Machine-learning estimates, not calculations

estimated HSE06 predicts that a nearest-neighbor pair of Ba at a Hf site and Ag in place of one Hf atom in monoclinic HfO2 (space group P21/c) has a reaction energy gain for Ag_Hf(-1) + Ba_Hf(0) → Ag_Hf–Ba_Hf(-1) of 1.59 eV.
surrogate HSE06 gives the first-neighbour pair formed by Al occupying one C site and In on the C sublattice in cubic diamond (C) a reaction energy gain for Al_C(-1) + In_C(0) → Al_C–In_C(-1) of 0.98 eV.